These calculated values have been blurred a little, so none is exact.

[approximate r2SCAN meta-GGA] The binding energy E$_{b}$ for $\mathrm{Al_{Ti}}^{×}$ + $\mathrm{F_{O}}^{•}$ ⇌ ($\mathrm{Al_{Ti}}$-$\mathrm{F_{O}}$)$^{•}$ (energy released on pairing) for the F–Al complex ($\mathrm{F_{O}}$–$\mathrm{Al_{Ti}}$) in anatase TiO$_{2}$ is 0.2 eV.
Based on approximate r2SCAN meta-GGA, the binding energy E$_{b}$ for $\mathrm{Si_{La}}^{•}$ + $\mathrm{O_{i}}^{×}$ ⇌ ($\mathrm{Si_{La}}$-$\mathrm{O_{i}}$)$^{•}$ (energy released on pairing) for the O–Si complex ($\mathrm{O_{i}}$–$\mathrm{Si_{La}}$) in hexagonal La$_{2}$O$_{3}$ (P$\bar{3}$m1) is estimated at about 0.0 eV.
Our approximate HSE06 hybrid DFT estimate of the binding energy E$_{b}$ for E$_{F}$ = E$_{v}$ + E$_{g}$/2 (energy released on pairing) for the Zn–La complex ($\mathrm{Zn_{Al}}$–$\mathrm{La_{Al}}$) in alpha-Al$_{2}$O$_{3}$ is about 0.38 eV.
We report the approximate r2SCAN meta-GGA binding energy E$_{b}$ for $\mathrm{Na_{Cd}}$′ + $\mathrm{Va_{Te}}^{×}$ ⇌ ($\mathrm{Na_{Cd}}$-$\mathrm{Va_{Te}}$)′ (energy released on pairing) for Na on Cd's site next to a vacancy of Te in zinc-blende CdTe (F-43m) as 0.47 eV.
Applied to N on Se's site next to Re on W's site in 2H-WSe2 (P63/mmc) (remark: the donor level of Re_W is probably too deep), approximate r2SCAN meta-GGA gives the binding energy E$_{b}$ for $\mathrm{N_{Se}}$′ + $\mathrm{Re_{W}}^{•}$ ⇌ ($\mathrm{N_{Se}}$-$\mathrm{Re_{W}}$)$^{×}$ (energy released on pairing) as about 0.1 eV.
